Estimates from a network trained on simulations for possibly hypothetical materials (not calculations):

With ML-r2SCAN meta-GGA, we obtain for hexagonal B4Na3O12Y3 (space group P63mc) a formation enthalpy with spin-orbit coupling of -3.0 eV per atom. With ML-r2SCAN meta-GGA, we obtain for SrMgGaAl2 (space group R-3m) a formation enthalpy with spin-orbit coupling of -0.3 eV per atom. Calculations on hexagonal ordered Mg0.5Zn0.5Hf2C (space group P-6m2) with ML-r2SCAN meta-GGA yield a formation enthalpy with spin-orbit coupling of -0.6 eV per atom. With ML-r2SCAN meta-GGA, we obtain for tetragonal Sc-Pt-Zn compound ScPt5Zn4 (space group P4/mmm) a formation enthalpy with spin-orbit coupling of -0.7 eV per atom.